Machine-learning estimates, not calculations

| compound | functional | work of separation [J/m²] |
|---|---|---|
| Fd-3m PrPt2(110) on P63/mmc Nb2AlC(10-10) | ML-r2SCAN+rVV10 | 2.8 |